Q: What does ML-r²SCAN give for Ir and Ga on each other's sites in Mn2IrGa [Imm2] (charge: 0)?
A: The total energy change on exchanging the positions of two nearby atoms is 0.8 eV.

Q: What does ML-r²SCAN give for Li in Al at 900 K?
A: The intergranular segregation free energy is -0.2 eV.

Q: What does ML-r2SCAN+rVV10 give for amorphous Ta38Te62 (remark: a learned potential made the glass)?
A: The ΔE_form is -0.3 eV/atom.

Task: estimate the ML-r2SCAN with hybrid band edges result for the Ge₀.₆Ti₀.₄O₁.₇₁N₀.₁₉/4H-SiC insulator-semiconductor interface (remark: a learned potential made the glass; this method failed a lab check).
Answer: CBO (Ge₀.₆Ti₀.₄O₁.₇₁N₀.₁₉ minus 4H-SiC) 0.2 eV

Q: What does ML-r²SCAN give for SrCaP₁₄ [P2₁/c, #14]?
A: The ΔEf is -0.4 eV/atom.

Q: What does ML-HSE06 give for a hafnium-on-zirconium antisite defect in MgZrHfO₅ [P1̄, #2] (remark: further charges may be stable)?
A: The (+/0) CTL above the VBM is 0.9 eV.

Q: What does ML-r²SCAN give for Ir₁₀Au₂₂Be₁₅ [Pm, #6]?
A: The estimated E_gap is 0.0 eV.

Task: estimate the ML-r2SCAN+U result for Sr₂YCoO₅ [Pnma, #62].
Answer: ΔEf -2.8 eV/atom

Q: What does ML-r²SCAN give for TaMnCr8Si8 [Pbam]?
A: The shear elastic modulus is 144 GPa.

Q: What does ML-r2SCAN+rVV10 give for Pm-3m CsPbBr3(110) on F-43m ZnS(110) (remark: this method failed a lab check)?
A: The work per unit area to separate the interface into two free surfaces is 0.3 J m⁻².

Q: What does ML-r²SCAN give for a dilute Cu dopant in face-centered cubic Pt?
A: The enthalpy of solution from the pure element is -0.4 eV.

Q: What does ML-r²SCAN give for Ti₂OC [Cmcm, #63]?
A: The plasma energy is 4.2 eV.

Task: estimate the ML model of the study of a defect (r2SCAN, against HSE06's band edges) result for substitutional zirconium on the lanthanum site in LaAg₅F₈ [I4̄m2, #119] (remark: further charges may be stable).
Answer: formation energy of the defect with the Fermi level at mid-gap, under growth conditions that favour it 0.9 eV

Task: estimate the ML-r2SCAN+U result for the MnTiO₄ (010) surface [Cmmm, #65].
Answer: γ_surf 0.9 J m⁻²

Q: What does ML-HSE06 with spin-orbit coupling where it matters, over all directions give for P3SbS6 [P21/m]?
A: The effective mass of electrons is 0.5 m₀.

Task: estimate the ML-HSE06 result for amorphous Al79Sb21 oxynitride with 29% N (remark: a learned potential made the glass).
Answer: estimated energy gap including band tails 3.3 eV